monoclinic C₉H₉BrO₃ in P2₁, monoclinic by ML-r²SCAN → hole effective mass 7.5 mₑ